Output of a DFT surrogate for known or invented materials (not simulated directly):

## AlAs0.8125Sb0.1875/Hg0.375Mg0.625S0.4375Se0.5625 interface (substrate: InP(001))
ML-HSE06 + spin-orbit coupling results
remark: this method failed a lab check
hole barrier from AlAs0.8125Sb0.1875 into Hg0.375Mg0.625S0.4375Se0.5625: 1.10 eV

## Ba2CePb2S5 in C2/m
ML-r2SCAN results
me*: 1.93 m₀

## Sn2Ti7Se16 in R-3, neutral Sn vacancy, μ_Sn at the Sn-rich limit
ML-r2SCAN results
defect formation energy: 0.87 eV

## (131)-oriented Ti5CaC6 surface in C2/m
ML-r2SCAN results
surface formation energy: 1.31 J m⁻²

## Al2B24C in R32
ML-r2SCAN results
predicted band gap Eg: 1.01 eV

## ScCuPtSe3 in P212121, Pt antisite on the Cu site
ML-HSE06 results
remark: further charges may be stable
(−1/0) defect level above the top of the valence band: 0.72 eV

## Zr2N2S(0001)/CaIn2P2(0001) heterointerface
ML-r2SCAN+rVV10 with HSE06 band edges results
hole barrier from Zr2N2S into CaIn2P2: -1.22 eV

## Ti6ZnLa2 in P4/nmm
ML-r2SCAN results
shear modulus of elasticity: 31.4 GPa